O15 Pb5 Ti4 Zr1 in R$\bar{3}$, (0001) slab / ML-DFT-r2SCAN / VBM depth below vacuum 5.05 eV